Surrogate-model predictions for materials that may not exist:

melt-quenched amorphous 90.7HfO2·6.2SiO2·3.1Ta2O5 by ML-r2SCAN with HSE06's shift (remark: a learned potential made the glass; this method failed a lab check) -> estimated Tauc optical gap 5.3 eV
GaZrF7 in Cmme by ML-r²SCAN -> ΔE_f -3.5 eV/atom